A fitted model's guesses for known or invented materials (not calculations).

We ran ML-HSE06 hybrid DFT on C_N in Ca4ZnSi2N6 [Fddd, no. 70] (remark: further charges may be stable) and found that its transition level below conduction band (+1/0) is 3.43 eV.
When interstitial H in Cs3BiO [C2/m] is calculated with ML-r²SCAN+rVV10, against HSE06's band edges, the defect's deepest level, from the nearer band edge is 0.372 eV.